- LiWO₂(PO₄) in Pna2₁: ML-DD-r2SCANH with spin-orbit coupling lowest direct band-to-band transition energy minus band gap in DD-r2SCANH 0.020 eV